Wherever a method is named below, the value is a machine-learned estimate of what it would give, not a calculation or measurement. Some random noise has been added.

For the pair binding energy of a complex of a single vanadium interstitial and the W interstitial at nearest-neighbour separation in SiGe (remark: all defects neutral), surrogate HSE06 yields 0.68 eV.
For a single Sn atom replacing Si at the plane of contact between Ni3Ge and Si(110) (remark: an idealized interface), the bulk-to-interface transfer energy (dopant energy at the best interface site minus that in the semiconductor) expected from surrogate r2SCAN is -0.29 eV.
Surrogate r2SCAN puts the interface segregation energy (referenced to the dopant inside the semiconductor, negative if the best interface site attracts it) for an extra S atom between lattice sites at the AuZn/Ge(001) interface (remark: an idealized interface) at -2.2 eV.
For the relaxed adhesion energy (work per area to split the interface, minimized over which surface keeps the impurity) for a film of Au(111) on rutile-type RuO2(101) with 7.2 atoms of Mg per square nanometre at the interface (remark: not checked against measurements), the surrogate r2SCAN value is 1.0 J/m2.
We consider the Pd(001)/cubic perovskite-type SrMoO3(110) boundary decorated with 6.8 atoms of Cl per square nanometre (remark: this method has passed no lab check, and failed one on pairs that react), for which the surrogate r2SCAN+rVV10 relaxed separation work (lower of the values for leaving the impurity on the film or on the substrate) is 1.0 J/m².
This section concerns Ca substituting for Ga as a nearest neighbour of a vacancy on the Ga sublattice in InGaZnO4 (P2/m), whose pair binding strength (energy by which the neutral pair lies below its separate neutral constituents) in surrogate HSE06 is about -0.2 eV.
With the surrogate r2SCAN functional, the minimum segregation energy (interface minus semiconductor interior, at the most favourable site) for a single F interstitial at the YSb/Ge(001) interface (remark: an idealized interface) works out to about -3.1 eV.
Within the surrogate HSE06 approximation, the pair stabilization energy (energy saved by combining two neutral defects into a neutral complex) for the 1NN complex of Cr on the Ge sublattice with the B_Ge substitutional defect in SiGe takes the value about 0.2 eV.
If you need the work of separation for the NiAl(110)/N-ended TaN(10-12) (tungsten carbide structure) interface with S at an areal density of 8.0 nm^-2 (remark: this method has passed no lab check, and failed one on pairs that react), surrogate r2SCAN+rVV10 gives 0.8 J/m2.
In this work, the pair binding strength (energy by which the neutral pair lies below its separate neutral constituents) for a pair of adjacent defects in SiGe, ordered as zinc blende (the real alloy is random) comprising Sr on the Ge sublattice and Sb on the Si sublattice at the surrogate HSE06 level is about 1.66 eV.
In this work, the relaxed adhesion energy (work per area to split the interface, minimized over which surface keeps the impurity) for Mo(110) on LiF(001) (rock salt structure) with 7.9e14 N atoms per square centimetre trapped beneath the film (remark: this method failed a lab check: a work of adhesion's change between two substrates) at the surrogate r2SCAN+rVV10 level is 0.5 J/m².
Estimated work of adhesion (energy per area to part the interface into relaxed surfaces, leaving the impurity where the energy is lower) for Bi(0001)/Al-ended 211 MAX-type V2AlC(0001) with F impurities at 1.4e15 cm⁻² between film and substrate (remark: not checked against measurements) (surrogate r2SCAN): 0.1 J/m².
System: substitutional vanadium with one Fe atom in place of a host Si atom as its nearest neighbour in Si (Fd-3m); functional: surrogate HSE06; neutral-state binding energy: about 2.6 eV.
With surrogate r2SCAN, the interfacial dopant segregation energy for the ScNi2Ga/Si(111) interface with a single C atom replacing Si (remark: an idealized interface) is about -1.0 eV.
Based on surrogate r2SCAN, the relaxed separation work for Ru(0001) in contact with HfO2(001) (baddeleyite structure) across an interface containing N at 5.1 atoms per nm² (remark: not checked against measurements) is estimated at 1.2 J/m2.
